Machine-learning estimates, not calculations

## monoclinic HfO2, nearest-neighbor pair of a Co atom at an interstitial site and Lu in place of one Hf atom
ML-estimated HSE06 results
binding energy evaluated at the conduction band's bottom: 0.02 eV